Machine-learning estimates, not calculations

With surrogate r2SCAN+rVV10, we obtain for the RuO2(101)/Pd7Se2(001) interface a work of separation of 1.53 J/m².
Calculations on the LaH2(111)/NiMnSb(100) interface with surrogate r2SCAN+rVV10 yield a work of separation of 2.11 J/m².
Calculations on the RuAl(111)/NbGe2(10-11) interface with surrogate r2SCAN+rVV10 yield a work of separation of 4.71 J/m².
Calculations on the TiAlN2(001) [rock salt (100)]/NiGe(101) interface with surrogate r2SCAN+rVV10 yield a work of separation of 2.54 J/m².
With surrogate r2SCAN+rVV10, we obtain for the Nd(0001)/BaPd(010) interface a work of separation of 1.17 J/m².
Calculations on the LaPt2(110)/Ni3S2(01-12) interface with surrogate r2SCAN+rVV10 yield a work of separation of 3.17 J/m².
Calculations on the Li(100)/Nb2B3(010) interface with surrogate r2SCAN+rVV10 yield a work of separation of 2.06 J/m².
With surrogate r2SCAN+rVV10, we obtain for the Ti(0001)/Hf2Te(001) interface a work of separation of 2.48 J/m².
Calculations on the CoAl(110)/Si(100) interface with surrogate r2SCAN+rVV10 (remark: this method failed a lab check: work of separation) yield a work of separation of 3.22 J/m².
With surrogate r2SCAN+rVV10, we obtain for the Zr9S2(001)/HfH2(112) interface a work of separation of 2.84 J/m².
Calculations on the Rh2S3(100)/ThOS(001) interface with surrogate r2SCAN+rVV10 yield a work of separation of 0.62 J/m².
With surrogate r2SCAN+rVV10, we obtain for I4/mcm Ta5Ge3(101) on I4/mcm Ba3SiO5(110) (remark: this method failed a lab check: work of separation) a work of separation of 2.34 J/m².
With surrogate r2SCAN+rVV10, we obtain for the ZrSe2(0001)/RbCl(100) interface a work of separation of 0.2 J/m².
Calculations on the TiSe2(0001)/TiSi2(010) (Cmcm) interface with surrogate r2SCAN+rVV10 yield a work of separation of 1.56 J/m².
Calculations on Pm-3m TmAu(110) on P4/mmm TaRu(110) with surrogate r2SCAN+rVV10 yield a work of separation of 3.39 J/m².
Calculations on the AgGaSe2(103)/ZnTe(110) interface with surrogate r2SCAN+rVV10 yield a work of separation of 0.38 J/m².